Surrogate-model predictions

germanium, Cl–vacancy pair / ML-estimated HSE06 hybrid DFT (remark: shallow levels aren't counted) / (0/−) CTL above the VBM: 0.2 eV
4H-silicon carbide, vanadium dopant on a Si site complexed with a vanadium dopant on a Si site / ML-estimated HSE06 hybrid DFT (remark: shallow levels aren't counted) / (2+/+) CTL above the VBM: 0.45 eV
cubic Sc2O3 in Ia-3, Re on Sc's site next to Re on Sc's site / surrogate HSE06 hybrid DFT (remark: shallow levels aren't counted) / (+/0) CTL above the VBM: 4.06 eV
HZO in Pc, S dopant on an O site complexed with a Si dopant on a Zr site, ordered mixed crystal / ML-estimated HSE06 hybrid DFT (remark: shallow levels aren't counted) / (2+/0) CTL above the VBM: 2.27 eV
monoclinic ZrO2 in P21/c, B on Zr's site next to Ba on Zr's site / ML-predicted HSE06 hybrid DFT (remark: shallow levels aren't counted) / (0/−) CTL above the VBM: 0.98 eV
silicon, substitutional Bi complexed with a Fe interstitial defect / ML-estimated HSE06 hybrid DFT (remark: shallow levels aren't counted) / (2+/+) CTL above the VBM: 0.33 eV
α-Al2O3 in R-3c, Cu on Al's site next to Mn on Al's site / estimated HSE06 hybrid DFT (remark: shallow levels aren't counted) / (2−/3−) CTL above the VBM: 4.8 eV
baddeleyite-type hafnium oxide, As dopant on an O site complexed with a vanadium interstitial defect / ML-estimated HSE06 hybrid DFT (remark: shallow levels aren't counted) / (6+/4+) CTL above the VBM: 1.48 eV
gallium arsenide, C interstitial defect complexed with a Cu interstitial defect / surrogate HSE06 hybrid DFT (remark: shallow levels aren't counted) / (0/−) CTL above the VBM: 1.3 eV
zircon-type hafnium silicate, Cl dopant on an O site complexed with a Na dopant on a Si site / ML-predicted HSE06 hybrid DFT (remark: shallow levels aren't counted) / (−/2−) CTL above the VBM: 2.43 eV
alpha-quartz SiO2 in P3221, Al on Si's site next to Cd on Si's site / estimated HSE06 hybrid DFT (remark: shallow levels aren't counted) / (+/0) CTL above the VBM: 0.58 eV
cubic diamond (carbon), substitutional O complexed with a Fe interstitial defect / ML-HSE06 hybrid DFT (remark: shallow levels aren't counted) / (0/−) CTL above the VBM: 3.68 eV
IGZO in P2/m, Al dopant on a Ga site complexed with a B dopant on a Ga site, ordered mixed crystal / ML-predicted HSE06 hybrid DFT (remark: shallow levels aren't counted) / (+/0) CTL above the VBM: 0.3 eV
beta-gallium oxide in C2/m, Sc dopant on a Ga site complexed with a vacant Ga site / ML-HSE06 hybrid DFT (remark: shallow levels aren't counted) / (0/−) CTL above the VBM: 1.32 eV
magnesium oxide, Zn dopant on a Mg site complexed with a Li interstitial defect / surrogate HSE06 hybrid DFT (remark: shallow levels aren't counted) / (2+/+) CTL above the VBM: 0.49 eV
2H-molybdenum disulfide in P6₃/mmc, Hf dopant on a Mo site complexed with a H interstitial defect / estimated HSE06 hybrid DFT (remark: shallow levels aren't counted) / (0/−) CTL above the VBM: 0.15 eV